Approximate values from a learned model for known or invented materials

[ML-LDA] PtRu₃ [P3̄, #147]: shear modulus = 183 GPa
[ML-r²SCAN] CaGeO₆W [Pna2₁, #33]: shear modulus = 86 GPa
[ML-r²SCAN] Cr2CoAl8 [P42/nmc]: shear modulus = 81 GPa
[ML-r²SCAN] K₂O₇Pb₂Ti₂ [P3̄, #147]: shear modulus = 19.5 GPa